These calculated values have been blurred a little, so none is exact

Calculations on the Mg–Mg complex (Mg_Zr–Mg_Zr) in baddeleyite (ZrO2) with approximate hybrid DFT (HSE06) yield a (2−/4−) charge transition level above the VBM of 1.65 eV.
Calculations on Mg on Ga's site next to Mg on Ga's site in β-Ga2O3 (C2/m) with approximate hybrid DFT (HSE06) yield a (+/0) charge transition level above the VBM of 0.28 eV.
With approximate hybrid DFT (HSE06), we obtain for the vacancy–Hf complex (V_O–Hf_Al) in theta-Al2O3 (No. 12) (remark: Hf_Al–v_O(+3) has rearranged away from the named sites) a (3+/+) charge transition level above the VBM of 2.57 eV.
With approximate hybrid DFT (HSE06), we obtain for the Si–C complex (Si_B–C_N) in cubic BN (No. 216) a (+/0) charge transition level above the VBM of 0.4 eV.
With approximate hybrid DFT (HSE06), we obtain for O on P's site next to Si on Ga's site in zinc-blende GaP (F-43m) a (2+/0) charge transition level above the VBM of 1.04 eV.
Calculations on the Mg–Mg complex (Mg_Si–Mg_Si) in 4H-SiC with approximate hybrid DFT (HSE06) (remark: Mg_Si–Mg_Si(-4) may not be converged; Mg_Si–Mg_Si can rearrange into a lower defect) yield a (3−/4−) charge transition level above the VBM of 2.32 eV.
With approximate hybrid DFT (HSE06), we obtain for a vacancy of Ge next to interstitial F in zinc-blende SiGe (F-43m) (an ordered alloy) (remark: v_Ge–F_i(+1) can rearrange into a lower defect; v_Ge–F_i can rearrange into a lower defect) a (+/−) charge transition level above the VBM of 0.05 eV.
With approximate hybrid DFT (HSE06), we obtain for the Sn–Sn complex (Sn_Hf–Sn_Hf) in monoclinic HfO2 (No. 14) a (0/2−) charge transition level above the VBM of 4.29 eV.
Calculations on P on N's site next to Sc on Ga's site in wurtzite GaN (P63mc) with approximate hybrid DFT (HSE06) (remark: P_N–Sc_Ga(+6) can rearrange into a lower defect; P_N–Sc_Ga(+6) may not be converged) yield a (6+/+) charge transition level above the VBM of 0.03 eV.
Calculations on the H–C complex (H_i–C_O) in alpha-quartz SiO2 with approximate hybrid DFT (HSE06) yield a (+/0) charge transition level above the VBM of 1.26 eV.
Calculations on an oxygen–hafnium divacancy (V_O–V_Hf) in monoclinic HfZrO4 (No. 7) (alloy with ordered site occupancy) with approximate hybrid DFT (HSE06) (remark: the host may rearrange around v_Hf–v_O(+2); a lower state of v_Hf–v_O(+2) may be missing; the host may rearrange around v_Hf–v_O(+1)) yield a (2+/+) charge transition level above the VBM of 0.78 eV.
With approximate hybrid DFT (HSE06), we obtain for the O–C complex (O_N–C_Si) in β-Si3N4 (No. 176) a (+/0) charge transition level above the VBM of 3.43 eV.
Calculations on Hf on In's site next to N on O's site in bixbyite In2O3 (Ia-3) with approximate hybrid DFT (HSE06) yield a (+/0) charge transition level above the VBM of 1.5 eV.
Calculations on the P–Al complex (P_Si–Al_Si) in zircon-type HfSiO4 with approximate hybrid DFT (HSE06) (remark: Al_Si–P_Si(-2) has rearranged away from the named sites; Al_Si–P_Si(-4) has rearranged away from the named sites; some electrons of Al_Si–P_Si(-4) may be the host's own) yield a (2−/4−) charge transition level above the VBM of 6.7 eV.
With approximate hybrid DFT (HSE06), we obtain for Al on Zn's site next to a vacancy of O in wurtzite ZnO (P63mc) a (3+/+) charge transition level above the VBM of 1.97 eV.
With approximate hybrid DFT (HSE06), we obtain for the Si–O complex (Si_Al–O_As) in AlAs a (+/0) charge transition level above the VBM of 1.22 eV.